| Compound | Space group | Functional | Surface energy per unit area [J/m2] |
|---|---|---|---|
| (100)-oriented KCu<sub>3</sub>Bi<sub>2</sub> surface | C2/m | ML-r2SCAN | 0.32 |
| (100)-oriented TaRhPd<sub>2</sub> surface | P4/mmm | ML-r2SCAN | 2.39 |